# Predictions of a model fitted to DFT

Calculations on AsCo<sub>2</sub>NSr (P2<sub>1</sub>/m, monoclinic) with ML-r2SCAN yield a G-modulus of 52 GPa. Calculations on Ga<sub>3</sub>Ir<sub>2</sub>Ni<sub>4</sub>Ti<sub>7</sub> (Cm, monoclinic) with ML-r2SCAN yield a G-modulus of 69 GPa. With ML-r2SCAN, we obtain for Ho6Nb14Cu7As7P5 (P4/mmm) a G-modulus of 73 GPa. Calculations on Na<sub>3</sub>PaSe<sub>6</sub>U<sub>2</sub> (C2/m, monoclinic) with ML-PBEsol yield a G-modulus of 24.1 GPa. Calculations on GeNaO<sub>3</sub>Sc<sub>3</sub> (Pm-3m, cubic) with ML-r2SCAN yield a G-modulus of 85 GPa. Calculations on AuBaCuSn<sub>2</sub> (I-4m2, tetragonal) with ML-r2SCAN yield a G-modulus of 25.6 GPa. With ML-r2SCAN+rVV10, we obtain for PbSe<sub>2</sub>Sr<sub>2</sub>Te (I4/mmm, tetragonal) a G-modulus of 26.8 GPa. With ML-r2SCAN, we obtain for S<sub>4</sub>SeY<sub>4</sub> (P-1, triclinic) a G-modulus of 43.2 GPa.